Estimates, from a fitted model

The standard ML-estimated elastic constant C44 of CaMg1.92Sc0.08 [P6_3/mmc] is 23.2 GPa.